At the ML-r2SCAN level, PbCuZnF6 (#12) shows a shear modulus of 24 GPa.

According to ML-r2SCAN with HSE06's shift, a-Hf–Al–Sc–O–N (29.4 at.% Hf, 4.5 at.% Al, 3.4 at.% Sc, 47.1 at.% O and 15.7 at.% N) (remark: a learned potential made the glass; this method failed a lab check) has an estimated Tauc gap of 3.9 eV.